Calculated results with some random noise added

β-Ga2O3, Li at a site normally held by Ga in the first coordination shell of S at a site normally held by O by approximate HSE06 → neutral complex dissociation energy 2.8 eV
monoclinic HfO2, complex of Si at a Hf site and Zr substituting for Hf by approximate HSE06 → energy released by the reaction Si_Hf(0) + Zr_Hf(0) → Si_Hf–Zr_Hf(0) -0.1 eV
4H-SiC, nearest-neighbour configuration of the As_Si substitutional defect and one Mg atom in place of a host Si atom by approximate HSE06 → binding energy (positive if they attract) (As_Si(+1) + Mg_Si(-1) → As_Si–Mg_Si(0)) 0.57 eV